Within ML-r²SCAN+rVV10, Cu3Au(111) on WO3(001) (monoclinic tungsten trioxide structure) (remark: this method failed a lab check) is found to have an interfacial work of separation of 0.73 J/m2. Ca(001) bonded to Ti-terminated Ti₂SC(0001) (211 MAX type) was studied in ML-r²SCAN+rVV10 (remark: this method failed a lab check), where its interfacial work of separation equals 2.02 J/m2. Within ML-r²SCAN+rVV10, Au(001) on TiAl-ended Ti3AlN(001) (antiperovskite structure) (remark: this method failed a lab check) is found to have an interfacial work of separation of 3.54 J/m2. CoAl(110) bonded to Pd₂Si(11−21) (Fe2P type) was studied in ML-r²SCAN+rVV10 (remark: this method failed a lab check), where its interfacial work of separation equals 3.32 J/m2. Within ML-r²SCAN+rVV10, Os(0001) on ScPO4(100) (zircon structure) (remark: this method failed a lab check) is found to have an interfacial work of separation of 0.86 J/m2. Within ML-r²SCAN+rVV10, Mg(0001) bonded to LiCl(001) (rock salt type) (remark: this method failed a lab check) is found to have an interfacial work of separation of 0.19 J/m2. Sb(0001) bonded to NiSi(210) (MnP type) was studied in ML-r²SCAN+rVV10 (remark: this method failed a lab check), where its interfacial work of separation equals 1.09 J/m2. Within ML-r²SCAN+rVV10, Sn(100) bonded to MgAl₂O₄(001) (spinel type) (remark: this method failed a lab check) is found to have an interfacial work of separation of 0.41 J/m2. Within ML-r²SCAN+rVV10, Pb(001) bonded to Nb₂C(01−12) (anti-CdI2 type) (remark: this method failed a lab check) is found to have an interfacial work of separation of 2.25 J/m2. Within ML-r²SCAN+rVV10, TiN(001) bonded to B-terminated ScB₂(11−21) (aluminium diboride type) (remark: this method failed a lab check) is found to have an interfacial work of separation of 2.36 J/m2. Within ML-r²SCAN+rVV10, Zn(0001) bonded to Pd-terminated PdCoO₂(0001) (delafossite type) (remark: this method failed a lab check) is found to have an interfacial work of separation of 3.72 J/m2. Ce(001) bonded to HfO₂(101) (tetragonal zirconia structure) was studied in ML-r²SCAN+rVV10 (remark: this method failed a lab check), where its interfacial work of separation equals 1.74 J/m2. Within ML-r²SCAN+rVV10, Sr(111) bonded to Hf-terminated SrHfO₃(101) (orthorhombic perovskite type) (remark: this method failed a lab check) is found to have an interfacial work of separation of 1.29 J/m2. Co(0001) bonded to ZrSi(111) (FeB type) was studied in ML-r²SCAN+rVV10 (remark: this method failed a lab check), where its interfacial work of separation equals 3.59 J/m2. Within ML-r²SCAN+rVV10, Ag(001) bonded to NiSi₂(111) (fluorite type) (remark: this method failed a lab check) is found to have an interfacial work of separation of 2.02 J/m2. Rh(111) bonded to ZrSiO₄(101) (zircon type) was studied in ML-r²SCAN+rVV10 (remark: this method failed a lab check), where its interfacial work of separation equals 1.37 J/m2. Mo(110) bonded to TaSi₂(11−21) (C40 type) was studied in ML-r²SCAN+rVV10 (remark: this method failed a lab check), where its interfacial work of separation equals 4.59 J/m2. Within ML-r²SCAN+rVV10, Sn(100) on LiYF4(112) (scheelite structure) (remark: this method failed a lab check) is found to have an interfacial work of separation of 0.29 J/m2. Fe(110) on NbB(010) (CrB structure) was studied in ML-r²SCAN+rVV10 (remark: this method failed a lab check), where its interfacial work of separation equals 4.49 J/m2. Ru(0001) on Li2O(110) (antifluorite structure) was studied in ML-r²SCAN+rVV10 (remark: this method failed a lab check), where its interfacial work of separation equals 1.26 J/m2. Within ML-r²SCAN+rVV10, Ba(110) bonded to AlPO₄(10−12) (berlinite type) (remark: this method failed a lab check) is found to have an interfacial work of separation of 1.20 J/m2. Cd(0001) bonded to Sr-terminated SrMoO₃(001) (cubic perovskite type) was studied in ML-r²SCAN+rVV10 (remark: this method failed a lab check), where its interfacial work of separation equals 0.87 J/m2. Within ML-r²SCAN+rVV10, Zn(0001) bonded to Li₃PO₄(010) (lithiophosphate type) (remark: this method failed a lab check) is found to have an interfacial work of separation of 0.42 J/m2. In(101) bonded to LiCl(110) (rock salt type) was studied in ML-r²SCAN+rVV10 (remark: this method failed a lab check), where its interfacial work of separation equals 0.30 J/m2.